Machine-learning estimates, not calculations

fcc Pt(111) on a fcc Pb(110) substrate by surrogate r2SCAN+rVV10 → work of separation (WoS) 2.67 J/m²